Wherever a method is named below, the value is a machine-learned estimate of what it would give, not a calculation or measurement. Some random noise has been added.

Using ML-HSE06, we find that the binding energy (drop in energy from two distant neutral defects to one neutral pair) for a complex of one O atom in place of a host As atom and Li on the Al sublattice at nearest-neighbour separation in zinc-blende AlAs is about 2.87 eV.
[ML-HSE06] The pair binding energy (energy of the isolated neutral defects minus that of the neutral pair) for a pair of adjacent defects in θ-Al2O3 comprising the Sc_Al substitutional defect and Mn on the Al sublattice is 0.9 eV.
Here the complex binding energy (sum of the two neutral formation energies minus that of the neutral pair) for the nearest-neighbour pair of a vacancy on the La sublattice and a single Mn atom replacing La in LaAlO3 is given by ML-HSE06 as about 0.0 eV.
For N at a site normally held by Se and the Si-on-Se substitution side by side in monolayer WSe2, the complex binding energy (sum of the two neutral formation energies minus that of the neutral pair) expected from ML-HSE06 is about 0.2 eV.
As for an extra Ag atom between lattice sites in the first coordination shell of a single Zn interstitial in Si2N2O (Cmc21) (remark: all defects neutral), the defect-pair binding energy with ML-HSE06 comes out at 0.7 eV.
The ML-HSE06 value of the pair binding energy (neutral charge states, negative if unbound) for one Fe atom in an interstitial position paired with Hf on the B sublattice at nearest-neighbour distance in BAs is about 1.80 eV.
Applied to a single P atom replacing Si directly beside the Bi_N substitutional defect in β-Si3N4 (remark: all defects neutral), ML-HSE06 gives the defect-defect binding energy as about 0.43 eV.
Method: ML-HSE06; property: defect binding energy (pair and separate parts all uncharged, positive means bound); structure: the nearest-neighbour pair of the C-on-Sb substitution and the W_i defect in GaSb; value: 1.9 eV.
This section concerns a complex of Sc at an interstitial site and an empty Ti lattice site at nearest-neighbour separation in rutile TiO2, whose neutral complex binding energy in ML-HSE06 is about 8.4 eV.
